monoclinic Ag₄OI₂ (C2/m), (310) surface plane / ML-r²SCAN / E_surf 0.15 J/m^2
crystalline NbZr on amorphous Al2O3 / ML-r²SCAN (remark: a learned potential made the glass) / unrelaxed work of separation 3.66 J/m^2